Neural-network predictions for possibly hypothetical materials.

ML-r2SCAN+rVV10 gives monoclinic CrF₁₀Zr₁₂ (space group C2) a shear modulus μ of 51 GPa. ML-r2SCAN with HSE06 band edges predicts that a film of ScPd on 4H-SiC(000-1) (remark: this method failed a lab check) has a φBn of 1.74 eV. ML-r2SCAN+rVV10 predicts that hexagonal BN(0001)/orthorhombic BaSiN₂(010) (remark: this method failed a lab check) has a work of separation of 0.32 J/m2. ML-r2SCAN+rVV10 gives Cu(001) on O-ended PdCoO2(0001) (delafossite structure) (remark: this method failed a lab check) a work of separation of 2.95 J/m2. ML-r2SCAN+rVV10 with HSE06 band edges predicts that the trigonal Cs₂PtC₂(11-20)/TiO₂(110) (P4₂/mnm) heterojunction has a valence band offset ΔEv (positive if lower in the substrate) of 2.94 eV. ML-DFT-r2SCAN predicts that hexagonal AcCsPo₄Th₂ (space group P6mm) has a bulk modulus B of 35.6 GPa. ML-DFT-r2SCAN predicts that Y₀.₅Si₀.₅O₀.₈₇₅N₀.₅₈₃ glass (remark: a learned potential made the glass) has a predicted Eg (with band tails) of 3.36 eV. ML-r2SCAN, quasi-harmonic to first order predicts that Ti4V14Si (space group P-42m) has a direction-averaged linear expansion coefficient αL(300 K) computed with the r2SCAN functional of 7.9 10⁻⁶/K.